Fe0.6Co0.16Ga0.16Ti0.08 metallic glass by ML-r²SCAN (remark: a learned potential made the glass) → ρ 7.63 g/cc
RaBa11Te4O24 (space group I41/a) by ML-r2SCAN+rVV10 → effective hole mass 7.6 m_e
Pu2Se3 (space group Pnma), (201) slab by ML-r²SCAN → γ_surf 0.61 J m-2
Cu5MgSc4 (space group P4/mmm), neutral copper vacancy defect (VCu), Cu-rich by ML-r²SCAN → defect formation enthalpy ΔHf 0.91 eV
YAg on SiGe(001) by ML-r2SCAN with HSE06 band edges (remark: this method failed a lab check) → Ec − EF at the interface 0.27 eV
Ni2SiTe (space group P-6m2) by ML-r²SCAN → formation energy -0.22 eV/atom
IrBeLi2BrCl10 (space group I-4) by ML-r2SCAN+rVV10 → estimated band gap 0.50 eV
BeZr/amorphous Al2O3 gate stack by ML-r²SCAN (remark: a learned potential made the glass) → unrelaxed Wad 3.44 J m-2